Estimated by a model fitted to DFT

{"formula": "sodium iodide (100) grown on cubic lead titanate (100)", "xc": "estimated r2SCAN+rVV10", "work of separation per unit area [J/m^2]": 0.4}
{"formula": "lead(111)/α-cristobalite-type silica(001) interface", "xc": "estimated r2SCAN+rVV10", "remark": "this method failed a lab check: a work of adhesion's change between two substrates", "interface separation energy [J/m^2]": 0.8}
{"formula": "C2/m NbSb2(20-1) on P-3m1 CaCd2Sb2(10-11)", "xc": "estimated r2SCAN+rVV10", "remark": "this method failed a lab check: work of separation", "work of separation per unit area [J/m^2]": 0.7}
{"formula": "iron platinum (101) grown on ScPtSb(110)", "xc": "estimated r2SCAN+rVV10", "remark": "this method failed a lab check: work of separation", "work of separation per unit area [J/m^2]": 2.7}
{"formula": "La(111) on MgTiO3(0001) (ilmenite structure)", "xc": "estimated r2SCAN+rVV10", "remark": "this method failed a lab check: a work of adhesion's change between two substrates", "interface separation energy [J/m^2]": 1.4}
{"formula": "Zr₃Te(100) grown on zinc aluminate (100)", "xc": "estimated r2SCAN+rVV10", "remark": "this method failed a lab check: work of separation", "work of separation per unit area [J/m^2]": 3.2}
{"formula": "tin(100) grown on Co₂FeGa(100)", "xc": "estimated r2SCAN+rVV10", "work of separation per unit area [J/m^2]": 2.9}
{"formula": "LiGa(100) grown on platinum digermanide (010)", "xc": "estimated r2SCAN+rVV10", "work of separation per unit area [J/m^2]": 1.8}